According to ML-RPBE, the (112) tetragonal Mg3In7Rh14Au6 surface (P42mc, tetragonal) has a CH3 adsorption energy (RPBE) of 0.71 eV.